Estimates, from a fitted model

# ML-estimated band gap [eV]; ML-estimated ΔH_f [eV/atom]; ML-estimated thermal conductivity λ [W/(m K)]; ML-estimated Debye temperature [K]; ML-estimated melting point [K]
Sr2CdSb2 = 0.90 -0.90 1.0 210 1289
KSb7Se11 = 1.08 -0.35 0.71 170 842
MoS1.9Se0.1 = 1.83 -0.97 47 310 1535
Li0.61Sc0.39TiO3 = 3.67 -3.26 2.9 650 1686
BaHgF4 = 5.04 -2.86 1.2 210 1060
Cd0.04Mn0.96I2 = 4.08 -0.79 1.4 140 877
CaFe4IrO8 = 1.16 -1.77 4.1 450 1675
K0.99Cs0.01YbSe2 = 2.05 -1.84 1.9 210 1515